compound & space group & system & functional & remark & result \\
\hline
melt-quenched amorphous Fe37Co37Cr5B21 & - & - & ML-r²SCAN & a learned potential made the glass & ΔEf 0.03 eV atom⁻¹ \\
iron(III) tantalate (FeTaO4) & Cmcm, #63 & - & ML-r2SCAN, quasi-harmonic to first order & - & average linear CTE at room temperature (r2SCAN) 5.3 ppm/K \\
amorphous Nb42Ti34Rh24 oxide & - & - & ML-r2SCAN with HSE06's shift & a learned potential made the glass; this method failed a lab check & predicted optical band gap Eg from the Tauc plot 3.81 eV \\
glassy Si0.63Ta0.37O1.671N0.342 & - & - & ML-r²SCAN & a learned potential made the glass & formation energy E_f -2.53 eV atom⁻¹ \\
ThZrCCl4O16 & Cc & - & ML-r2SCAN+rVV10 & - & hole effective mass mh* 19.8 m0 \\
bromine pentafluoride (BrF5) & I4, #79 & - & ML-HSE06 & - & predicted band-gap energy 5.55 eV \\
SmBe2ScS5 & Cm & - & ML-HSE06 & 4f levels left out & predicted band-gap energy 2.15 eV \\
lithium periodate (LiIO4) & Pm, #6 & - & ML-HSE06 & - & predicted band-gap energy 4.12 eV \\
melt-quenched amorphous Ba65B35 (ρ = 2.310 g/cm³) & - & - & ML-r2SCAN+rVV10 & a learned potential made the glass & Young's modulus 26.8 GPa \\
zirconium ditelluride–single-layer tin monoxide interface & - & - & ML-r2SCAN+rVV10 with HSE06 band edges & this method failed a lab check & φBn 2.71 eV \\
ScMg2Ga6 & P6/mmm, #191 & - & ML-r²SCAN & - & r2SCAN plasma frequency 6.34 eV \\
InGa7O12 & P-1 & Mg on In's site & ML-DD-RSH-CAM & further charges may be stable & charge-state transition level (-1/0) referenced to the VBM 2.10 eV \\
La3Ni4P4 & Immm & - & ML-r²SCAN & - & rigidity modulus 65 GPa \\
AgPt2(PO4)3 & R-3c, #167 & - & ML-r²SCAN & - & static dielectric constant κ 8.7 \\
Ba4SrAu3 & Cc & - & ML-r²SCAN & - & predicted band-gap energy 0.00 eV \\
Mn3Ni2TeO3F8 & P1, #1 & - & ML-r2SCAN+U and HSE06 & - & high-frequency dielectric constant ε∞ 3.01 \\